However they are worded, all statements below give machine-learned estimates of the named method's results, not calculations or measurements. Some random noise has been added.

With surrogate r2SCAN, the bulk-to-interface transfer energy (dopant energy at the best interface site minus that in the semiconductor) for Mg on a host lattice site at an interface site in the La5Si3/Si(001) stack (remark: an idealized interface) is -1.96 eV.
With the surrogate r2SCAN functional, the dopant segregation energy (best interface site relative to the semiconductor interior, negative if the interface is preferred) for an interstitial H atom at the interface that Si(001) forms with amorphous TiO2 (remark: an idealized interface; a learned potential made the glass) works out to about -0.8 eV.
Question: For N at an interstitial site directly beside W on a host lattice site in Ge (Fd-3m), what is the complex binding energy (sum of the two neutral formation energies minus that of the neutral pair) in surrogate HSE06? Answer: about 2.5 eV.
If surrogate HSE06 is used for one F atom in place of a host Se atom with one Br atom in place of a host Se atom as its nearest neighbour in monolayer WSe2, the resulting neutral complex binding energy is 1.1 eV.
Turning to a defect pair in quartz-type GeO2 with B at an interstitial site next to interstitial Al (remark: all defects neutral), the surrogate HSE06 defect-defect binding energy amounts to 0.7 eV.
Our surrogate HSE06 estimate of the neutral-state binding energy for the nearest-neighbour configuration of one W atom in an interstitial position and a single vacancy in Si is 3.1 eV.
Based on surrogate HSE06, the neutral-state binding energy for a defect pair in fluorite CaF2 with the F monovacancy next to an empty F lattice site is estimated at -0.8 eV.
The predicted trapping energy (energy released when the neutral cluster binds one more neutral interstitial) for the defect in germanium made by adding the Zr_i defect to a vacancy whose nearest neighbours include four In, using surrogate HSE06, is 1.5 eV.
The interfacial work of separation (both surfaces relaxed, impurity retained by the one that binds it more strongly) that surrogate r2SCAN+rVV10 assigns to a layer of Au(001) on a substrate of Hf-ended SrHfO3(101) (orthorhombic perovskite structure) with O at a dose of 1.5e14 cm^-2 sandwiched between them (remark: this method failed a lab check: a work of adhesion's change between two substrates) is 1.5 J/m².
With exchange and correlation described by surrogate HSE06, the neutral binding energy (referenced to the two isolated neutral defects, positive if pairing is favoured) for a single Ti interstitial and the Hf_Mg substitutional defect in adjacent positions in the MgO (Fm-3m) lattice is 2.30 eV.
With surrogate HSE06, the binding energy (cost of moving the two defects far apart, all species neutral) for a complex of the Mn_In substitutional defect and Te substituting for As at nearest-neighbour separation in InGaAs2 is 0.4 eV.
[surrogate HSE06] The pair dissociation energy (energy needed to split the neutral pair into isolated neutral defects) for the nearest-neighbour pair of the Si monovacancy and the Hf_Si substitutional defect in ZrSiO4 (I41/amd) is about 2.3 eV.
Evaluating the binding energy (separated minus paired, all defects neutral) for SiGe containing Pd at a site normally held by Si and Cu at an interstitial site as nearest neighbours with surrogate HSE06 gives 1.6 eV.
If you need the interstitial trapping energy for the complex formed when a single B interstitial joins the Se3V cluster in germanium (remark: all defects neutral), surrogate HSE06 gives 1.29 eV.
